| formula | theory | remark | work of separation [J/m²] |
|---|---|---|---|
| Fe(110)/Ta2Si(101) (CuAl2 type) stack | ML-r2SCAN+rVV10 | this method failed a lab check | 4.51 |
| Re(0001) on LaPO4(010) (monazite structure) | ML-r2SCAN+rVV10 | this method failed a lab check | 0.79 |
| Pd(111) on LaOCl(001) (matlockite structure) | ML-r2SCAN+rVV10 | this method failed a lab check | 0.70 |
| Cd(0001) on Nb2C(01−11) (anti-CdI2 structure) | ML-r2SCAN+rVV10 | this method failed a lab check | 2.10 |
| Cr(110) on BaO-ended BaZrO3(001) (cubic perovskite structure) | ML-r2SCAN+rVV10 | this method failed a lab check | 0.98 |
| Ru(0001)/LaOCl(001) (matlockite type) stack | ML-r2SCAN+rVV10 | this method failed a lab check | 0.66 |
| Al3Sc(111)/MgF2(100) (rutile type) stack | ML-r2SCAN+rVV10 | this method failed a lab check | 0.38 |
| Pt(001)/SrF2(111) (fluorite type) stack | ML-r2SCAN+rVV10 | this method failed a lab check | 0.55 |
| Cr(110)/MgAl2O4(001) (spinel type) stack | ML-r2SCAN+rVV10 | this method failed a lab check | 1.08 |
| Y(0001)/ZrO2(110) (polar orthorhombic hafnia structure) stack | ML-r2SCAN+rVV10 | this method failed a lab check | 2.26 |
| Cr(110)/SiC(110) (zinc blende structure) stack | ML-r2SCAN+rVV10 | this method failed a lab check | 3.90 |
| TiAl(101) on Sr-ended SrMoO3(001) (cubic perovskite structure) | ML-r2SCAN+rVV10 | this method failed a lab check | 1.40 |
| Cr(110)/Ta-terminated Ta2AlC(0001) (211 MAX type) stack | ML-r2SCAN+rVV10 | this method failed a lab check | 4.91 |
| Mg(0001)/TiO2(001) (brookite structure) stack | ML-r2SCAN+rVV10 | this method failed a lab check | 1.37 |
| CuZn(110)/TiO2(110) (rutile structure) stack | ML-r2SCAN+rVV10 | this method failed a lab check | 1.07 |
| Cr(110)/YAlO3(100) (orthorhombic perovskite type) stack | ML-r2SCAN+rVV10 | this method failed a lab check | 2.00 |
| Pd(001)/MoO2(−101) (tugarinovite type) stack | ML-r2SCAN+rVV10 | this method failed a lab check | 1.51 |
| Ni(111)/PtSi(210) (MnP type) stack | ML-r2SCAN+rVV10 | this method failed a lab check | 3.28 |
| Ni(111) on MgCO3(10−14) (calcite structure) | ML-r2SCAN+rVV10 | this method failed a lab check | 0.63 |
| Nb(110)/N-terminated TaN(10−12) (tungsten carbide structure) stack | ML-r2SCAN+rVV10 | this method failed a lab check | 4.01 |
| In(101)/Sr-terminated SrZrO3(101) (orthorhombic perovskite type) stack | ML-r2SCAN+rVV10 | this method failed a lab check | 0.77 |
| RuAl(110)/NbO(110) (niobium monoxide type) stack | ML-r2SCAN+rVV10 | this method failed a lab check | 3.35 |
| K(110)/NiGe(111) (MnP type) stack | ML-r2SCAN+rVV10 | this method failed a lab check | 1.22 |
| Cu(001)/IrSi(011) (MnP type) stack | ML-r2SCAN+rVV10 | this method failed a lab check | 3.15 |